Machine-learning estimates, not calculations

crystal	space group	system	functional	remark	result
monoclinic HfO2	#14	arsenic–nitrogen defect pair (AsO–NO)	surrogate HSE06	shallow levels aren't counted	(+2/+1) thermodynamic transition level below the conduction band edge 3 eV
C	Fd-3m	Na on C's site next to interstitial H	ML-estimated HSE06	shallow levels aren't counted	(−1/−2) thermodynamic transition level below the conduction band edge 2.12 eV